# Output of a DFT surrogate (not first-principles results)

Calculations on La6YSb3Pd29Pt (C2/m, #12) with ML-r²SCAN yield an imaginary part of the dielectric constant due to interband transitions at 1.5 eV of 26.
With ML-r²SCAN, we obtain for Mg3CuZn4 (Pmmn, #59) an imaginary part of the dielectric constant due to interband transitions at 1.5 eV of 39.
With ML-r2SCAN+rVV10, we obtain for Ba8Zn4Fe2AgSn (P-42m, #111) an imaginary part of the dielectric constant due to interband transitions at 1.5 eV of 16.
With ML-r²SCAN, we obtain for YScNi2Ge2 (P-3m1) an imaginary part of the dielectric constant due to interband transitions at 1.5 eV of 15.